Learned estimates of DFT results for materials that may not exist.

ML-HSE06 + SOC run on AlAs/Hg0.1875Mg0.8125S on Hg0.1875Mg0.8125S(001) (remark: this method failed a lab check) finished: band offset CBM(Hg0.1875Mg0.8125S) − CBM(AlAs) = -0.42 eV
ML-r2SCAN+rVV10 run on MgPdIn2 in I4/mmm, (112) surface finished: WF = 4.06 eV
ML-r²SCAN run on calcite-type BaCO3(10-14) surface finished: IP = 5.21 eV
ML-r2SCAN+rVV10 with HSE06 band edges run on Bi8Be9Sb4Se12S3 in I-4m2, sulfur vacancy, in the growth that favours it most (remark: further charges may be stable) finished: formation energy for E_F in the middle of the band gap = 1.78 eV
ML-RPBE run on InCu2TeS2(001) surface in Cc finished: DFT-RPBE adsorption energy E_ads of C = 3.93 eV
an ML model of the study of a defect (r2SCAN, against HSE06's band edges) run on ZnCu2SiSe2S2 in C2, vanadium substitutional on copper (remark: further charges may be stable) finished: ΔE_f of the defect at midgap under optimal growth conditions for its formation = 2.26 eV
ML-r2SCAN+D3 run on Se-Te-Ge-Sb glass (28 at.% Te, 11 at.% Ge and 7 at.% Sb, balance Se) (remark: a learned potential made the glass) finished: energy of formation = -0.04 eV atom⁻¹
ML-r²SCAN run on Al4RuY2Ge2 in I4/mmm finished: electron-phonon resistivity at 300 K = 37.7 μΩ-cm
ML-r2SCAN+rVV10 run on SnPt2Se2 homobilayer (remark: this method failed a lab check) finished: reversible work of separation per unit interface area = 0.529 J/m2
ML-r²SCAN run on BiSm3O6 in R-3 finished: static relative permittivity = 23.3
ML-DD-RSH-CAM run on SmPS4 in I4_1/acd, sulfur vacancy (remark: further charges may be stable; 4f levels left out) finished: (0/−) charge transition level above the VBM = 3.27 eV
ML-r²SCAN run on NbGdO4 in C2/m finished: electronic contribution to the dielectric constant from r2SCAN = 4.11
ML-r2SCAN, quasi-harmonic to first order run on Hf3NH4 in R-3m finished: r2SCAN-calculated average linear thermal expansivity at room temperature = 9.4 ppm/°C
ML-r²SCAN run on SrLi4Sb2 in R-3m, at 300 K finished: lattice thermal conductivity κ_pure of isotopically pure material = 3.5 W m-1 K-1
ML-r²SCAN run on Fe-Si-B glass (18 at.% Si and 15 at.% B, balance Fe) (remark: a learned potential made the glass) finished: ρ = 6.79 g/cm³
ML-r2SCAN+rVV10 run on Ag2K13P5(11-20) surface in P6_3/mmc finished: IP = 1.81 eV
ML-r²SCAN run on FePt contact on Si (001), with Cl segregation finished: interfacial energy = 0.15 J/m2
ML-r2SCAN+rVV10 run on ZrSiS–SnSe2 monolayer interface finished: W_ad (unrelaxed) = 0.26 J/m2
ML-r²SCAN run on IrRh2Fe2 in Pmmn finished: heat of formation = -0.12 eV atom⁻¹
ML-r²SCAN run on BeAu contact on InGaAs2 (001) finished: interfacial energy = 0.74 J/m2
ML-r2SCAN+rVV10 run on HfTe5 (010)/LaRh2 (111) (remark: this method failed a lab check) finished: work of separation (WoS) = 1.82 J/m2
ML-r2SCAN with hybrid band edges run on amorphous Y2O3/InAlAs2 (remark: a learned potential made the glass; this method failed a lab check) finished: conduction-edge offset (Y2O3 minus InAlAs2) = 1.57 eV
ML-r2SCAN+rVV10 run on amorphous Si75Y22W3 oxynitride with 15% N (remark: a learned potential made the glass) finished: formation energy E_f = -2.83 eV atom⁻¹
ML-r2SCAN+rVV10 run on ScAsO3(201) surface in Pnma, from the bulk band edges finished: IP = 5.83 eV
ML-r2SCAN+rVV10 run on monolayer WSSe (Se side down) on Tl(10-10) finished: W_ad (unrelaxed) = 0.37 J/m2
ML-HSE06 + SOC run on junction between Al0.875Ga0.125P0.6875Sb0.3125 and In0.25Al0.6875Ga0.0625As, strained to In0.125Ga0.875As (001) (remark: this method failed a lab check) finished: band offset CBM(In0.25Al0.6875Ga0.0625As) − CBM(Al0.875Ga0.125P0.6875Sb0.3125) = 0.30 eV
ML-r²SCAN run on MoVAgS4 in Cmcm finished: electronic contribution to the dielectric constant from r2SCAN = 13.1
ML-r²SCAN run on ordered In0.5Ga0.5Sb in P-4m2 finished: r2SCAN-BTE orientationally averaged lattice thermal conductivity at room temperature in the isotopically pure limit = 14.3 W m-1 K-1
ML-r2SCAN+rVV10 run on Na2PSe2S in C2/m, (001) surface finished: surface formation energy = 0.26 J/m2
ML-r²SCAN run on NaMn10Si3Te3Pb3 in Cm finished: heat of formation = -0.24 eV atom⁻¹
ML-r²SCAN run on CuHfP2O8 in P2_1/m (remark: without LO-TO splitting) finished: ω_max(Γ) = 1211 cm⁻¹
ML-r2SCAN+rVV10 run on Hf32.1Sc7.5O30.2N30.2 glass (remark: a learned potential made the glass) finished: formation energy E_f = -2.72 eV atom⁻¹